Approximate values: calculated results with some random noise added.

Result for the complex formed by an Y atom occupying a Zr lattice site and a C atom occupying an O lattice site (YZr–CO) in monoclinic zirconium oxide (#14), approximate PBE0 level, acceptor ionization energy (−1/0): about 3.52 eV.
Result for the complex formed by an Y atom occupying an Al lattice site and a Si atom occupying an Al lattice site (YAl–SiAl) in corundum (aluminium oxide) (remark: Si_Al–Y_Al(-3) may not be converged; some electrons of Si_Al–Y_Al(-3) may be the host's own), approximate r2SCAN meta-GGA level, metastable trap level E_t − E_v (−3/−2): about 6.3 eV.
In the approximate HSE06 hybrid DFT description of the complex formed by a S atom occupying a N lattice site and a Hf atom occupying an Al lattice site (SN–HfAl) in aluminium nitride (AlN), the binding energy E_b for neutral defects (positive means attraction) is 0.7 eV.
According to approximate r2SCAN+rVV10, the work per unit area to separate the interface into two free surfaces for a hexagonal Re(0001)/cubic MgAu(111) stack equals about 2.3 J/m^2.
The approximate r2SCAN meta-GGA functional places the minimum computed energy of the pair at 4.65 Å relative to the pair at its shortest separation (total charge 0) for Ca on La's site next to F on O's site in rhombohedral LaAlO3 (R-3c) at 0.2 eV.
Evaluating the conduction band discontinuity ΔE_c (positive if higher in In2Se3-oct) for the In2Se3-oct/Cu2WS4 vdW heterojunction with approximate r2SCAN+rVV10 with HSE06 band edges gives -1.82 eV.
In this work, the electron injection barrier shift for sample 4 of the contact of amorphous Co0.50Si0.50 on silicon with Si replaced by B at plane 3, site 1 (4 Si neighbours) at the approximate r2SCAN (VASP, relaxed) level is about 0.4 eV.
If approximate r2SCAN with hybrid band edges is used for an InGaP2 channel with an a-Hf0.7Ga0.3O1.85 dielectric (remark: a learned potential made the glass; this method failed its lab check), the resulting valence band offset (barrier for holes) is 3.41 eV.
For the E_F − E_v at the interface of Pt3Hf/a-HfO2 (remark: a learned potential made the glass; doubtful), approximate r2SCAN with HSE06 band edges yields 3.51 eV.
We report the approximate HSE06 hybrid DFT binding energy E_b for Fermi level at the valence band maximum (positive means attraction) for the complex formed by a N atom occupying a S lattice site and a Cl atom occupying a S lattice site (NS–ClS) in 2H-molybdenum(IV) sulfide as about 0.81 eV.
